ML-DFT-r2SCAN predicts that amorphous Al2O3 covered by crystalline Zr3Ti (remark: a learned potential made the glass) has a unrelaxed work of separation of 4.11 J/m².